Calculated results with some random noise added

approximate HSE06 run on α-Al2O3, La on Al's site next to a vacancy of O finished: charge transition level (-1/-2) below the conduction band minimum = 0.14 eV